Surrogate-model predictions

| formula | method | remark | W_sep [J/m^2] |
|---|---|---|---|
| Ru(0001) grown on ZrSiS(001) | ML-r²SCAN+rVV10 | - | 2.15 |
| HgI2(001) grown on BaF2(110) | ML-r²SCAN+rVV10 | - | 0.19 |
| Cr2AlC(0001) grown on RbO(011) | ML-r²SCAN+rVV10 | this method failed a lab check: work of separation | 0.78 |
| BaBr2(101) grown on LiC(101) | ML-r²SCAN+rVV10 | - | 0.33 |
| Cu2GeTe3(010) grown on MoP(0001) | ML-r²SCAN+rVV10 | - | 2.75 |
| SrZnO2(101) grown on BaH2(001) | ML-r²SCAN+rVV10 | - | 1.07 |
| P4/nmm LaOBr(001) on Pbca PdSe2(001) | ML-r²SCAN+rVV10 | - | 0.35 |
| FePt(001) grown on Sm2O2S(01-11) | ML-r²SCAN+rVV10 | this method failed a lab check: work of separation | 2.13 |
| TiAl(001) grown on K2Se(111) | ML-r²SCAN+rVV10 | this method failed a lab check: work of separation | 0.32 |
| Gd3BiO3(100) grown on CaHCl(001) | ML-r²SCAN+rVV10 | - | 0.47 |
| P63mc GaN(11-20) on R-3c Al6Ge5(10-11) | ML-r²SCAN+rVV10 | - | 2.23 |
| β-W(111) grown on Ba4Sb2O(001) | ML-r²SCAN+rVV10 | this method failed a lab check: work of separation | 1.84 |
| CoGa(110) grown on Ca3WO6(001) | ML-r²SCAN+rVV10 | this method failed a lab check: work of separation | 1.02 |
| P6/mmm SrAg5(0001) on Cmcm LaRh(001) | ML-r²SCAN+rVV10 | - | 1.86 |
| BiFeO3(11-20) grown on ThO2(110) | ML-r²SCAN+rVV10 | - | 1.67 |
| CoSi2(110) grown on hexagonal GaN(11-20) | ML-r²SCAN+rVV10 | this method failed a lab check: work of separation | 2.28 |
| Bi4Si3O12(110) grown on ScTaO4(110) | ML-r²SCAN+rVV10 | - | 1.28 |
| MgAg(100) grown on Ir2Si(001) | ML-r²SCAN+rVV10 | - | 3.01 |
| Hf5Si3(10-10) grown on HgPo(110) | ML-r²SCAN+rVV10 | - | 2.77 |
| Mo3Ge(100) grown on MnPt(110) | ML-r²SCAN+rVV10 | - | 3.67 |
| CoAl(100) grown on AuSn(10-11) | ML-r²SCAN+rVV10 | - | 3.82 |
| ScAlN2(010) [wurtzite (10-10)] grown on Ca4P2O(001) | ML-r²SCAN+rVV10 | - | 1.22 |
| Pm-3m Ba3SnO(100) on P42/mnm MoO2(001) | ML-r²SCAN+rVV10 | - | 1.73 |
| Mo2N(001) grown on MoB2(10-14) | ML-r²SCAN+rVV10 | - | 3.51 |
| RhSi(100) grown on Zr9S2(001) | ML-r²SCAN+rVV10 | - | 4.06 |
| Fm-3m Ag(100) on R-3m RbErS2(0001) | ML-r²SCAN+rVV10 | this method failed a lab check: work of separation | 0.29 |
| Pm-3m Ti3InN(100) on Pm-3m TbZn(111) | ML-r²SCAN+rVV10 | - | 2.81 |
| ScGe2(010) grown on LiBr(110) | ML-r²SCAN+rVV10 | this method failed a lab check: work of separation | 0.63 |
| Y2BiO2(103) grown on LaGa2(0001) | ML-r²SCAN+rVV10 | - | 1.63 |
| MgO(100) grown on AuI(001) | ML-r²SCAN+rVV10 | - | 0.27 |
| Gd2BiO2(101) grown on HfSi2(001) | ML-r²SCAN+rVV10 | - | 1.48 |
| NbRuSb(110) grown on InP(110) | ML-r²SCAN+rVV10 | - | 2.21 |